Crystal, Symmetry, Theory, ∂Eg/∂p [meV/GPa]
Cu2Mn3O8, P63mc, ML-r2SCAN+U, 3